{"formula": "β-NaFeO2-type magnesium tin nitride", "case": "hydrogen in an interstitial position (H_i)", "xc": "ML-r2SCAN with HSE06 band edges", "remark": "further charges may be stable", "(+1/0) donor level above the valence band [eV]": 2.27}
{"formula": "rhombohedral GaTi10Ge3C6", "sg": "R-3m, #166", "xc": "ML-r2SCAN", "free-carrier plasma frequency [eV]": 3.48}
{"formula": "Ru (0001)/ML PdSe2 junction", "xc": "ML-r2SCAN+rVV10", "unrelaxed work of separation W_sep [J m⁻²]": 3.44}
{"formula": "monoclinic Al3GaN4", "sg": "Pm, #6", "case": "nickel dopant on an aluminum site (Ni_Al)", "xc": "an ML model of the study of a defect (r2SCAN, against HSE06's band edges)", "remark": "further charges may be stable", "energy of formation of the defect with the Fermi energy at the gap centre, in the growth limit that favours it [eV]": 3.33}
{"formula": "monoclinic V2Ti3Cu2O12", "sg": "P21/c, #14", "xc": "ML-HSE06", "electronic part of the relative permittivity (ε_el)": 5.11}
{"formula": "In0.875Al0.125As/AlSb on InAs(001)", "xc": "ML-HSE06 + SOC", "remark": "this method failed a lab check", "conduction band offset of AlSb with respect to In0.875Al0.125As [eV]": 1.21}
{"formula": "a-SiAlOxNy (Si:Al = 87:13, O:N = 78:22)", "xc": "ML-r2SCAN", "remark": "a learned potential made the glass", "estimated E_g (with band tails) [eV]": 4.05}
{"formula": "bcc niobium", "case": "isolated La solute atom", "xc": "ML-r2SCAN", "enthalpy of solution from the pure element [eV]": 2.02}
{"formula": "Cs3PdH5", "sg": "P4/mbm", "xc": "ML-HSE06", "electronic part of the relative permittivity (ε_el)": 3.12}
{"formula": "SrV2O6", "sg": "P21/c", "xc": "ML-HSE06", "electronic part of the relative permittivity (ε_el)": 4.80}
{"formula": "trigonal HfMg2Sc6", "sg": "P-3m1, #164", "xc": "ML-r2SCAN", "ΔH_f [eV per atom]": 0.02}
{"formula": "monoclinic LiRbGeI4Cl2", "sg": "C2/c, #15", "xc": "ML-r2SCAN and r2SCAN+rVV10", "electronic part of the relative permittivity (ε_el)": 3.85}